Machine-learning estimates for real and hypothetical materials.

We ran ML-r2SCAN on NbIr6Pd2W3 [I4/mmm] and found that its ε$_1$ at 633 nm is 5. We ran ML-r2SCAN on Sr5Ga5Bi [P-6m2] and found that its ε$_1$ at 633 nm is 2. We ran ML-r2SCAN on Ba$_4$Sc$_5$Sn$_6$Rh$_{15}$ [C2] and found that its ε$_1$ at 633 nm is 0. We ran ML-r2SCAN on Zn2Ga3 [I4/mmm] and found that its ε$_1$ at 633 nm is -45. When neptunium monosulfide (NpS) [Pm$\bar{3}$m] is calculated with ML-r2SCAN+rVV10, the ε$_1$ at 633 nm is 3. We ran ML-r2SCAN on Mg$_2$AlB [P2$_1$/m] and found that its ε$_1$ at 633 nm is -16. When Y6GaPdRh2 [Cm] is calculated with ML-r2SCAN, the ε$_1$ at 633 nm is -2. When ZnGa$_6$Sn [P4/mmm] is calculated with ML-r2SCAN, the ε$_1$ at 633 nm is -51. We ran ML-r2SCAN on O2Ir4CuP3 [P4/mmm] and found that its ε$_1$ at 633 nm is 8. When Ac4Co2Cl5 [Immm] is calculated with ML-r2SCAN, the ε$_1$ at 633 nm is 7. We ran ML-r2SCAN+rVV10 on La$_7$Hf$_4$Se$_3$S$_3$ [R$\bar{3}$m] and found that its ε$_1$ at 633 nm is -1. We ran ML-r2SCAN on TaCr2Pd4W6 [I4/mmm] and found that its ε$_1$ at 633 nm is 0. When BaSrZr$_{12}$Zn$_4$ [P6$_3$/m] is calculated with ML-r2SCAN, the ε$_1$ at 633 nm is -3. When YTaRu$_4$Sn$_2$ [I4$_1$/amd] is calculated with ML-r2SCAN, the ε$_1$ at 633 nm is 18. We ran ML-r2SCAN on Ba$_2$Cu$_3$AlGe$_4$ [P$\bar{4}$m2] and found that its ε$_1$ at 633 nm is 4. When Be$_3$GaSb$_3$ [R$\bar{3}$] is calculated with ML-r2SCAN+rVV10, the ε$_1$ at 633 nm is 12. We ran ML-r2SCAN on Y$_2$Pd$_4$SiGe$_3$ [P$\bar{4}$m2] and found that its ε$_1$ at 633 nm is -6. We ran ML-r2SCAN on Ti$_4$Co$_2$Sb$_3$ [P$\bar{3}$m1] and found that its ε$_1$ at 633 nm is 7. When La$_6$Pa$_2$In$_3$Ni$_2$Pd$_9$ [Fmm2] is calculated with ML-r2SCAN, the ε$_1$ at 633 nm is -1. We ran ML-r2SCAN on La$_6$Sr$_5$ [Immm] and found that its ε$_1$ at 633 nm is -9. We ran ML-r2SCAN on CaNiCu$_4$Al$_2$ [P4/mmm] and found that its ε$_1$ at 633 nm is -11. We ran ML-r2SCAN on Sc$_2$CuIr [Fm$\bar{3}$m] and found that its ε$_1$ at 633 nm is -1. When Y$_{15}$Ta$_2$Ga$_6$NiB$_3$ [Cmmm] is calculated with ML-r2SCAN, the ε$_1$ at 633 nm is 1. When Sc3Ti5As8 [F-43c] is calculated with ML-r2SCAN, the ε$_1$ at 633 nm is 8.